Estimates, from a fitted model

# ML-estimated thermal conductivity k [W/(cm K)]; ML-estimated elastic modulus [GPa]; ML-estimated bulk modulus B [GPa]
Ba2Gd2Ta2ZnO11 0.0166 170 137
BaErAgTe3 0.0079 52 38.5
MgMn2Bi2 0.0305 50 37.9
AsRu2 0.059 200 219
CsIr2S3 0.0449 56 44.1
Yb3Fe0.15Al4.85O12 0.062 260 187
GaSiS3 0.0285 51 36.5
PdH5O2Br 0.0170 23 19.5
Fe1.98Ge0.02O3 [R-3c] 0.102 220 213
Cd0.6Ba0.4F2 0.0164 66 63
KDyZr2O6 0.0280 210 149
CoCl3 0.0189 35 23.1
TiFeSb 0.119 150 114
Y0.99VCo0.01O4 0.095 140 136
Hf2InI11 0.00476 18 11.9
SCoNb [F-43m, No. 216] 0.0484 210 168
Mg2Ge0.9Si0.1 0.0426 100 54
Bi2RhSe2 0.0158 79 72
Cu0.231Tl0.319Ag0.4InTe2 0.0062 38 31.2
Ca(NH2)2 0.064 49 30.5
Li2O3 0.0373 80 51
FeP1.8Se0.2 0.113 310 144
RbCdBi 0.0124 29 20.4
Ca1.004Mg0.9231Co0.0589Fe0.011Cu0.003C2O6 [R-3, No. 148] 0.052 120 99
NbCu3Se0.08S3.92 0.0380 62 43.2
Cs3AgS2 0.0062 17 16.7
BeAl1.99Cr0.01O4 0.312 400 246
MnTeS2 0.0206 51 35.0
KEuTi2O6 0.0318 230 169
ErAsRuO 0.071 150 136
CrRb2S4 0.0112 19 16.0
RbHgTe2 0.00472 25 17.8